ML estimates for known or invented materials.

We ran ML-r2SCAN+U on Co<sub>2</sub>Cu<sub>12</sub>IClO<sub>16</sub> (space group No. 225) and found that its predicted band gap is 0.00 eV.

We ran an ML model of the study of adsorption in HSE06+D4 (starting from r2SCAN's structures) on a (100)-oriented La<sub>6</sub>Mg<sub>2</sub>Si<sub>2</sub>Ge<sub>7</sub> surface (space group No. 122) and found that its ΔE<sub>ads</sub>(CO) at the HSE06-D4 level is -1.36 eV.

When Ba<sub>2</sub>GaSbO<sub>6</sub> (space group No. 7) (temperature: 300) is calculated with ML-r2SCAN, the directionally averaged lattice thermal conductivity κ<sub>l</sub> at 300 K for a monoisotopic composition (Peierls–Boltzmann equation, r2SCAN) is 3.10 W/(m·K).

We ran ML-PBEsol+U on CaLa<sub>2</sub>IrO<sub>6</sub> (space group No. 1) and found that its total (electronic + ionic) dielectric constant is 21.6.

When PuC8 (space group I4/mmm) is calculated with ML-r2SCAN, the ΔE<sub>f</sub> is 0.07 eV per atom.

We ran ML-r2SCAN on Ag<sub>3</sub>HgRu<sub>4</sub>O<sub>12</sub> (space group No. 1) and found that its ΔE<sub>f</sub> is -0.80 eV per atom.

When Be<sub>5</sub>SbN<sub>4</sub> (space group No. 57) is calculated with ML-r2SCAN, the predicted band gap is 0.00 eV.

When Bi<sub>2</sub>Ge<sub>3</sub>S<sub>6</sub> (space group No. 12) is calculated with ML-r2SCAN (remark: without LO-TO splitting), the highest phonon wavenumber at q = 0 (without LO–TO splitting) is 289 cm^-1.

We ran ML-DD-RSH-CAM on a vanadium dopant on an In site in ordered In<sub>0.25</sub>Ga<sub>0.75</sub>N (space group No. 8) (remark: further charges may be stable) and found that its acceptor level (0/-1) above E<sub>v</sub> is 2.69 eV.

We ran ML-r2SCAN with HSE06 band edges on TaNi<sub>2</sub> in contact with GaP(001) (remark: this method failed a lab check) and found that its n-type Schottky barrier is 1.19 eV.

When La<sub>0.55</sub>Hf<sub>0.45</sub>O<sub>0.757</sub>N<sub>0.645</sub> glass is calculated with ML-r2SCAN+rVV10 (remark: a learned potential made the glass), the formation energy is -2.73 eV per atom.

We ran ML-r2SCAN on a (101)-oriented Ta<sub>5</sub>Ti surface (space group No. 12) and found that its work function is 4.64 eV.

When BaSb<sub>2</sub>O<sub>6</sub>(11-20) on Ag<sub>2</sub>BaGeS<sub>4</sub>(001) is calculated with ML-r2SCAN+rVV10 (remark: this method failed a lab check), the interfacial work of separation is 0.76 J m-2.

We ran ML-r2SCAN+D4 on Ca<sub>20</sub>MgSn<sub>3</sub>Br<sub>16</sub> (space group No. 87) and found that its ΔE<sub>f</sub> is -1.55 eV per atom.

When the (100) surface of Ca6Zr3O10S2 (space group P21/c) is calculated with ML-r2SCAN, the IP is 5.98 eV.

We ran ML-r2SCAN on ReMnB4 (space group P-6m2) and found that its bulk resistivity at room temperature is 17.9 micro-ohm cm.